Approximate values from a learned model for known or invented materials

Calculations on Sb in Co at 900 K with ML-DFT-r2SCAN yield an intergranular segregation free energy of -0.66 eV.
With ML-r2SCAN+rVV10, we obtain for amorphous Y44B31Si25 oxide (remark: a learned potential made the glass) an energy of formation ΔE_f of -3.28 eV/atom.
Calculations on an a-CaMgO2 gate dielectric on 1L WS2 with ML-r2SCAN with hybrid band edges (remark: a learned potential made the glass; this method failed a lab check) yield a CBO (CaMgO2 relative to WS2) of 2.86 eV.
Calculations on the K(110)–BaO-ended BaZrO3(001) interface with ML-r2SCAN+rVV10 with HSE06 band edges yield a φ_Bn of 0.77 eV.
With ML-DFT-r2SCAN, we obtain for Al3KS5 (C2/m, No. 12) (remark: without LO-TO splitting) a top zone-centre optical mode of 545 cm⁻¹.
With ML-DFT-r2SCAN, we obtain for the (101) surface of Ba2TiO4 (barium orthotitanate) (I4/mmm, No. 139) (from the bulk band edges) a valence band maximum below the vacuum level of 3.90 eV.
Calculations on the Pt(111)–rutile-type GeO2(110) interface with ML-r2SCAN+rVV10 with HSE06 band edges yield a φ_Bn of 0.97 eV.
With ML-r2SCAN+rVV10, we obtain for the (100) surface of SnCu2BaTe4 (Ama2, No. 40) (from the bulk band edges) a valence band maximum below the vacuum level of 3.86 eV.
With ML-DFT-r2SCAN, we obtain for the (211) surface of GaZrHf2 (P4/mmm, No. 123) a workfunction of 3.71 eV.
Calculations on Nb3Ba on amorphous HfSiO4 with ML-DFT-r2SCAN (remark: a learned potential made the glass) yield a work of separation W_sep without relaxation of 1.98 J m-2.
With ML-DFT-r2SCAN, we obtain for Pt9ZrY2 (P4/mmm, No. 123) a Drude plasma energy ħΩ_p of 4.05 eV.
With ML-r2SCAN+rVV10 with HSE06 band edges, we obtain for C_{As} in AlInBeSiAs4 (I-4, No. 82) (remark: further charges may be stable) a charge-state transition level (1−/0) referenced to the VBM of 0.03 eV.
With ML-DFT-r2SCAN, we obtain for Nb3CrC (Cmcm) a bulk resistivity at room temperature of 65 μΩ-cm.
With ML-r2SCAN+rVV10, we obtain for glassy Se-S-As (43 at.% S and 10 at.% As, balance Se) (remark: a learned potential made the glass) a Young's modulus of 10.9 GPa.
Calculations on glassy Zn-Zr-La-O (cation ratio Zn:Zr:La = 57:28:15) with ML-DFT-r2SCAN (remark: a learned potential made the glass) yield an ε_s of 19.0.
Calculations on Rb2Cd2O3 (P21/c) with ML-DFT-r2SCAN yield a bulk modulus B of 53 GPa.